Crystal & Space group & Case & Method & Remark & Result \\
\hline
Hg$_4$BeSe$_5$ & I-4 & lithium replacing mercury & ML-r2SCAN+rVV10 with HSE06 band edges & further charges may be stable & transition level above valence band (0/-1) 0.0 eV \\
Hf6PtSn & Pm-3 & - & ML-r²SCAN & - & estimated band gap 0.0 eV \\
amorphous germanium-antimony-tellurium (30 at.% Ge, 21 at.% Sb and 49 at.% Te) & - & - & ML-r2SCAN+rVV10 & a learned potential made the glass & density 5.7 g/cm³ \\
amorphous Si65Sc19Zr16 oxide & - & - & ML-r2SCAN with HSE06's shift & a learned potential made the glass; this method failed a lab check & estimated Tauc gap 5.9 eV \\